Lab notebook, p. 12: NaBa4Bi3O, ML-estimated fundamental gap = 0.48 eV